Predictions of a model fitted to DFT for real and hypothetical materials (not first-principles results):

With ML-hybrid DFT (HSE06), we obtain for ClF3 (space group P21/c) an ε$_{∞}$ of 2.44.